Estimates, from a fitted model

ML-estimated Debye temperature [kelvin]:
GdPd$_2$ 233
La$_5$AgNi$_3$ 155
CaSc$_2$NiO$_5$ 541
MgSc2 374
TiZrGaC 531
Eu$_{0.9}$Sr$_{0.1}$Au 151
YAl$_2$Pd$_2$ 258
Er$_2$MgS$_4$ 275
LaCuAs$_2$ 276
P$_2$CS 223
BiAs 173
Na$_2$Co$_3$As$_3$ (P-6m2) 277
SmSb2Pt (Cmcm) 216
La2Ir2O7 391
Br$_2$O$_2$Sr 202
MgAgP 324